Surrogate-model predictions

A pair made of a S dopant on an O site and F at an interstitial site in HfO2 in Pca21 was studied in ML-HSE, where its binding energy (positive if they attract) (S_O(+4) + F_i(-1) → S_O–F_i(+3)) equals 2.02 eV.

Within surrogate HSE, a pair made of an Al dopant on a Si site and a N dopant on a C site in 4H-SiC is found to have a binding energy (positive if they attract) (between neutral defects) of 3.94 eV.